Machine-learning estimates, not calculations

We ran estimated r²SCAN+rVV10 on Pm-3m ZrRu(100) on Fm-3m TaN(100) and found that its ideal work of separation is 5.2 J/m².
When Fd-3m LaNi2(111) on Fd-3m C(111) is calculated with estimated r²SCAN+rVV10 (remark: this method failed a lab check: work of separation), the ideal work of separation is 4.1 J/m².